Estimated by a model fitted to DFT

ML-estimated HSE06 run on bixbyite In2O3, Na_In-F_i pair finished: reaction energy gain for Na_In(-1) + F_i(0) → Na_In–F_i(-1) = 1.02 eV
ML-estimated HSE06 run on monoclinic ZrO2, one N atom in an interstitial position paired with Mn substituting for Zr at nearest-neighbour distance finished: charge-conserving binding energy for Mn_Zr(-1) + N_i(+1) → Mn_Zr–N_i(0) = 1.27 eV
estimated HSE06 run on monoclinic HfO2 (P21/c), Li on Hf's site next to Sr on Hf's site finished: binding energy (positive if they attract) (Li_Hf(-1) + Sr_Hf(-2) → Li_Hf–Sr_Hf(-3)) = 0.94 eV
ML-HSE06 run on zinc-blende InP (F-43m), single Ta atom replacing In paired with the Zn_In substitutional defect at nearest-neighbour distance (remark: shallow levels aren't counted) finished: location of ε(+1/0) above the valence band edge = 1.26 eV
surrogate HSE06 run on sapphire (Al2O3), Se on the O site next to a Sn_Al substitution finished: binding energy (positive if they attract) (Se_O(+2) + Sn_Al(+1) → Se_O–Sn_Al(+3)) = -0.69 eV
ML-estimated HSE06 run on wurtzite ZnO, substitutional Al on the Zn sublattice paired with interstitial Li finished: neutral complex dissociation energy = -0.59 eV
estimated HSE06 run on fluorite CaF2, interstitial N with Ag occupying one Ca site as its nearest neighbour (remark: shallow levels aren't counted) finished: +1/0 charge-state transition energy above the VBM = 2.96 eV
ML-r2SCAN run on silicon, interstitially diffusing W, q = -1 finished: migration energy = 1.42 eV